Estimates, from a fitted model

Properties of YRhO3
ML-estimated formation enthalpy: -2.61 eV atom⁻¹